1. SrSnOTe (Pbcm), tellurium on the strontium site: ML-r²SCAN with HSE06 band edges (remark: further charges may be stable) (+1/0) thermodynamic transition level above the valence band edge 0.4 eV
2. Mg3Cd5B2PtO13 (C2/m): ML-DFT-r2SCAN conduction-band effective mass 0.4 mₑ
3. copper(111)/titanium disilicide (010) (C49 type) interface: ML-r²SCAN+rVV10 (remark: this method failed a lab check) ideal work of separation 3.0 J m-2
4. NiMoBi2 (001) (P4/nmm): ML-DFT-r2SCAN adsorption energy E_ads of N at the r2SCAN level 1.6 eV
5. Ta2Nb3Fe15Pt20 (20-1) (P21/m): ML-DFT-r2SCAN work function φ 4.8 eV
6. β-(Al0.375Ga0.625)2O3/β-AlIn0.5Ga0.5O3 heterostructure grown on β-Al1.5In0.25Ga0.25O3(001): an ML model of a dielectric-dependent hybrid with spin–orbit coupling (remark: this method failed a lab check) valence band offset (β-Al0.75Ga1.25O3 relative to β-AlIn0.5Ga0.5O3) -0.2 eV
7. NaLiGa4Te7 (110) (Cmc21): ML-DFT-r2SCAN E_surf 0.3 J m-2
8. Ag2Mg3F8 (C2/m): ML-DFT-r2SCAN ε_inf 2.2
9. HgAlW (010) (Cmcm): ML-RPBE O adsorption energy (RPBE) 2.0 eV
10. CaSiP2 (I-42d), calcium vacancy migration, ion charge: 2, path: the easiest: ML-HSE06 on a learned potential's paths barrier height for migration 0.6 eV
11. CdInAsTe (R3m): ML-r²SCAN+rVV10 (remark: without LO-TO splitting) highest phonon wavenumber at q = 0 (without LO–TO splitting) 208 cm⁻¹
12. Y2Sc5Zn2Co3 (C2/m): ML-r²SCAN, quasi-harmonic to first order mean linear thermal expansion coefficient at 300 K from r2SCAN 12 ×10⁻⁶ K⁻¹